These calculated values have been blurred a little, so none is exact

4H-SiC (P63mc), Sc_Si substitutional defect and Si occupying one C site side by side by approximate HSE06 → association energy for Sc_Si(-1) + Si_C(0) → Sc_Si–Si_C(-1) -0.27 eV
ferroelectric orthorhombic HfO2, nearest-neighbour pair of one Ti atom in place of a host Hf atom and an empty O lattice site by approximate HSE06 → position of the -2/-4 level above the VBM 5.9 eV
Hf0.5Zr0.5O2 in hafnia's polar orthorhombic form, with Hf and Zr in alternate (001) planes, lanthanum atom occupying a zirconium site next to tantalum on the hafnium site by approximate HSE06 → association energy for La_Zr(0) + Ta_Hf(+1) → La_Zr–Ta_Hf(+1) 0.33 eV
crystalline InGaZnO4, with Ga and Zn ordered in rows, substitutional W on the In site in the first coordination shell of F at a site normally held by O by approximate HSE06 (remark: F_O–W_In(+4) may not be converged) → transition level above valence band (+4/+3) 1.69 eV